Estimated by a model fitted to DFT

Task: estimate the ML-DFT-HSE06 result for B_{Ga}–Sb_{Ga} in beta-Ga₂O₃.
Answer: binding energy (positive if they attract) (between neutral defects) 0.49 eV

Q: What does ML-estimated DFT-HSE06 give for Hᵢ–Mnᵢ in wurtzite ZnO?
A: The binding energy (positive if they attract) (Fermi level at mid-gap) is -0.46 eV.

Q: What does estimated DFT-HSE06 give for Mg_{Zr}–Crᵢ in baddeleyite (ZrO₂)?
A: The binding energy (positive if they attract) (Mg_Zr(-2) + Cr_i(0) → Mg_Zr–Cr_i(-2)) is 0.58 eV.

Task: estimate the ML-estimated DFT-HSE06 result for P on C's site next to a vacancy of Si in 4H-SiC (P63mc).
Answer: binding energy (positive if they attract) (P_C(+1) + v_Si(-4) → P_C–v_Si(-3)) 3.77 eV

Task: estimate the ML-DFT-HSE06 result for K_{W}–Niᵢ in 2H-WS₂ (P6₃/mmc).
Answer: binding energy (positive if they attract) (K_W(-1) + Ni_i(+1) → K_W–Ni_i(0)) 1.1 eV

Task: estimate the surrogate DFT-HSE06 result for Ga_{Y}–Sn_{Y} in cubic Y₂O₃.
Answer: binding energy (positive if they attract) (Ga_Y(+1) + Sn_Y(+1) → Ga_Y–Sn_Y(+2)) 0.25 eV

Q: What does ML-predicted DFT-HSE06 give for S on N's site next to interstitial Mn in wurtzite GaN (P63mc)?
A: The binding energy (positive if they attract) (Fermi level at the conduction band's bottom) is -0.11 eV.

Q: What does ML-predicted DFT-HSE06 give for Ti on Zn's site next to interstitial F in zinc-blende ZnSe (F-43m)?
A: The binding energy (positive if they attract) (Ti_Zn(+1) + F_i(-1) → Ti_Zn–F_i(0)) is 0.66 eV.